Surrogate-model predictions

crystal & space group & system & theory & result \\
\hline
bulk 2H-WS2 & - & one Ta atom in place of a host W atom in the first coordination shell of the Si_W substitutional defect & estimated HSE06 & binding energy (positive if they attract) (Fermi level at the valence band's top) -0.01 eV \\
β-Si3N4 & P63/m & beryllium interstitial next to an extra, interstitial oxygen atom & surrogate HSE06 & binding energy of the neutral pair 5.63 eV \\
bixbyite In2O3 & - & nearest-neighbour configuration of Na on the In sublattice and Ti on the In sublattice & estimated HSE06 & binding energy when E_F lies at mid-gap 1.05 eV \\
monoclinic HfO2 & - & Nb-on-Hf substitution and Nb on the Hf sublattice on neighbouring sites & estimated HSE06 & neutral-state association energy 0.13 eV \\
α-quartz SiO2 & - & nearest-neighbor pair of a Cr_i interstitial and a Ba_Si substitution & ML-estimated HSE06 & binding energy for all-neutral constituents 5.95 eV \\
zinc-blende GaP & - & nearest-neighbor pair of an extra, interstitial Li atom and a Sn atom occupying a Ga site & surrogate HSE06 & binding energy when E_F lies at mid-gap -0.36 eV \\
HfZrO4 & Pc & 1NN complex of substitutional Ca on the Zr site with the N-on-O substitution, an ordered alloy & ML-predicted HSE06 & binding energy of the pair in charge state +3 2.36 eV \\
anatase TiO2 & I41/amd & As_Ti-H_i complex & estimated HSE06 & pair binding energy for a Fermi level at the host's own trapped hole's level 0.1 eV \\
zircon, ZrSiO4 & - & nearest-neighbor pair of a Sn_Zr substitution and an oxygen atom occupying a silicon site & ML-estimated HSE06 & complex binding energy, O_Si(+1) + Sn_Zr(0) → O_Si–Sn_Zr(+1) 0.23 eV \\
bulk hexagonal BN & - & nearest-neighbour configuration of substitutional S on the N site and Na substituting for B & estimated HSE06 & binding energy associated with Na_B(0) + S_N(+1) → Na_B–S_N(+1) 2.04 eV \\
silicon & - & first-neighbour pair formed by Pt occupying one Si site and Au substituting for Si & ML-predicted HSE06 & binding energy (positive if they attract) (Au_Si(0) + Pt_Si(0) → Au_Si–Pt_Si(0)) 1.48 eV \\
zinc-blende GaAs & - & In on Ga's site next to Li on Ga's site & estimated HSE06 & E_B (neutral) 0.05 eV \\
4H-SiC & P63mc & Cu on C's site next to F on C's site & surrogate HSE06 & binding energy (positive if they attract) (Cu_C(-3) + F_C(+1) → Cu_C–F_C(-2)) 2.61 eV \\
cuprite Cu2O & - & nearest-neighbor pair of an extra, interstitial Cr atom and substitutional F on the O sublattice & surrogate HSE06 & binding energy (Fermi level at the valence band's top) -0.24 eV \\
rhombohedral LaAlO3 & - & K_Al-Ti_Al pair & surrogate HSE06 & binding energy (attraction positive) for K_Al(+2) + Ti_Al(+1) → K_Al–Ti_Al(+3) -0.01 eV \\
β-Ga$_2$O$_3$ & - & complex formed by Ga on the O site and a vanadium interstitial & ML-estimated HSE06 & complex binding energy (energy released on pairing) for $\mathrm{Ga_{O}}$ (q = 0) + $\mathrm{vanadium_{i}}$ (q = +2) -> ($\mathrm{Ga_{O}}$–$\mathrm{vanadium_{i}}$) (q = +2) 1.3 eV \\
zinc-blende AlAs & F-43m & S on the As site paired with interstitial K & estimated HSE06 & binding energy (positive if they attract) (Fermi level at the conduction band's bottom) 0.13 eV \\
monoclinic ZrO2 & - & first-neighbour pair formed by the O interstitial and interstitial Be & ML-HSE06 & association energy for Be_i(+2) + O_i(0) → Be_i–O_i(+2) 0.18 eV \\
MgO & Fm-3m & C_Mg-N_O complex & surrogate HSE06 & binding energy (positive if they attract) (Fermi level at the valence band's top) 2.02 eV \\
hafnon, HfSiO4 & - & Zn_Si-Zr_Hf pair & ML-HSE06 & binding energy (Fermi level at the conduction band's bottom) -0.63 eV \\
diamond & - & Be_C-Cu_i pair & surrogate HSE06 & binding energy associated with Be_C(-1) + Cu_i(+1) → Be_C–Cu_i(0) 3.17 eV \\
α-CaF2 & - & one Na atom in place of a host Ca atom in the first coordination shell of B at a site normally held by Ca & estimated HSE06 & binding energy for B_Ca(+2) + Na_Ca(0) → B_Ca–Na_Ca(+2) 0.63 eV \\
w-AlN & - & extra, interstitial aluminum atom next to an extra, interstitial chromium atom & ML-HSE06 & binding energy (positive if they attract) (Al_i(+1) + Cr_i(0) → Al_i–Cr_i(+1)) 1.53 eV \\
cubic zinc monosulfide & - & sulfur-site vacancy paired with an interstitial vanadium atom & ML-DFT-HSE06 & binding energy (positive if they attract) (v_S(0) + vanadium_i(+2) → v_S–vanadium_i(+2)) 0.97 eV \\
alpha-Al2O3 & R-3c & complex of the Cd_Al substitutional defect and the Ga-on-Al substitution at nearest-neighbour separation & surrogate HSE06 & energy lowering upon pairing, Cd_Al(-1) + Ga_Al(0) → Cd_Al–Ga_Al(-1) 0.03 eV \\
tetragonal GeO2 & - & one Nb atom in place of a host Ge atom next to interstitial O & ML-predicted HSE06 & E_B (neutral) 1.67 eV \\
fluorite CeO2 & - & Ba at a site normally held by Ce and the Be-on-Ce substitution on neighbouring sites & estimated HSE06 & reaction energy gain for Ba_Ce(-2) + Be_Ce(-2) → Ba_Ce–Be_Ce(-4) 0.16 eV \\
germanium & - & Lu on Ge's site next to Zn on Ge's site & ML-predicted HSE06 & binding energy (positive if they attract) (between neutral defects) 1.35 eV \\
zinc-blende GaSb & - & F_Sb-Ta_Ga pair & ML-estimated HSE06 & binding energy associated with F_Sb(+2) + Ta_Ga(0) → F_Sb–Ta_Ga(+2) 0.46 eV \\
wurtzite GaN & P63mc & C_N-Lu_Ga complex & ML-HSE06 & pair binding energy at total charge +5 0.74 eV \\
2H-WSe2 & - & F on Se's site next to Ga on Se's site & estimated HSE06 & binding energy (positive if they attract) (F_Se(+1) + Ga_Se(-1) → F_Se–Ga_Se(0)) 0.94 eV \\
C-type Y2O3 & - & C interstitial and Na occupying one Y site side by side & ML-predicted HSE06 & stabilization energy of the pair in Na_Y(-2) + C_i(+1) → Na_Y–C_i(-1) 1.27 eV \\